Properties predicted by machine learning for known or invented materials:

[ML-HSE06 on a learned potential's paths] La₅P₈ [No. 12], migration of the La vacancy, ion charge: 2, path: the easiest: migration energy = 1.73 eV
[ML-RPBE] Y5CuPb3 [P63/mcm], (11-22) surface: adsorption energy of CH₃ calculated with the RPBE functional = 0.08 eV
[ML-r²SCAN with HSE06 band edges] VTaBaO₆ [No. 26], vacancy on the O sublattice (remark: further charges may be stable): (+/0) donor level above the valence band = 3.52 eV
[ML-r²SCAN+rVV10] NbPdTe₂ in bilayer form (remark: this method failed a lab check): work of adhesion = 0.403 J/m^2
[ML-DFT (r2SCAN)] (Pb,Mg)O_x-inserted amorphous SiO₂/HfO₂ (inserted cations: 75% Pb, 25% Mg) (remark: a learned potential made the glass; this method failed a lab check; the HfO2 is largely crystalline): gate threshold voltage shift = -0.817 V
[ML-DFT (r2SCAN)] Ir₄₈Ge₁₅Sb (1̄11) [No. 1]: surface energy γ = 2.02 J/m^2
[ML-DFT (r2SCAN)] Ga [No. 225], dilute La solute: heat of solution ΔH_sol from the pure element = -0.77 eV
[ML-DFT (r2SCAN)] CaGeO₄ [No. 19]: ε(0) = 9.1
[ML-DFT (r2SCAN)] SnAuHgKTe₄ (111̄) [No. 5], from the bulk band edges: E_vac − E_VBM = 5.10 eV
[ML-DFT (r2SCAN)] GaZn₈Ge₇N₁₆ [No. 1]: bulk modulus = 185 GPa
[ML-DFT (r2SCAN)] Th₆Si₉Ni₄Au₃ (411) [No. 139]: ΔE_ads(H₂O) at the r²SCAN level = -0.94 eV
[ML-DFT (r2SCAN)] a-Ge₁₇Sb₂₂Se₅₂S₉ (remark: a learned potential made the glass): zero-frequency dielectric constant = 14.8
[ML-DFT (r2SCAN)] Pb₂AgIr [No. 225]: bulk modulus = 99 GPa
[ML-r²SCAN+rVV10] YCe₂Na₃S₆ [No. 12]: electron effective mass = 1.30 m_0
[ML-DFT (r2SCAN)] K₂Zn₂P₂O₁₁Te [No. 14]: elastic shear modulus = 19.5 GPa
[ML-DFT (r2SCAN)] Cu₁₄Zr₂₅Ca₂Ba₃N₂₁ [No. 139]: estimated electronic band gap = 0.00 eV
[ML-DFT (r2SCAN)] crystalline SrTiN₂/amorphous HfO₂ interface (remark: a learned potential made the glass): work of separation W_sep without relaxation = 2.49 J/m^2
[ML-hybrid DFT (HSE06)] C₁₃H₁₂Te₂ [No. 18]: estimated electronic band gap = 3.02 eV
[ML-r²SCAN with HSE06 band edges] F-terminated diamond(001) contacted by PdH (remark: this method failed a lab check): Φ_Bn = 1.68 eV
[ML-HSE06+SOC] Al0.125Ga0.875As0.5Sb0.5/Zn0.375Cd0.1875Mg0.4375S0.375Se0.625 on InP(001) (remark: this method failed a lab check): conduction-band offset (Zn₀.₃₇₅Cd₀.₁₈₇₅Mg₀.₄₃₇₅S₀.₃₇₅Se₀.₆₂₅ minus Al₀.₁₂₅Ga₀.₈₇₅As₀.₅Sb₀.₅) = 0.00 eV
[ML-r²SCAN+rVV10 with HSE06 band edges] monolayer ZrNCl supported on NiSi₂(110) (remark: this method failed a lab check): Φ_Bn = 0.27 eV
[ML-DFT (r2SCAN)] AgCuGe [No. 62]: elastic shear modulus = 24.3 GPa
[ML-DFT (r2SCAN)] Pd₂AcGe₂ [No. 15]: estimated electronic band gap = 0.00 eV
[ML-r²SCAN+rVV10] MnAs₃Pd₆O₂ [No. 164]: formation energy = -0.54 eV/atom